Surrogate-model predictions

## P6_3/mmc tungsten diboride (10-12)/Pnnm copper diselenide (001)
ML-r2SCAN+rVV10 results
interface separation energy: 2.5 J/m^2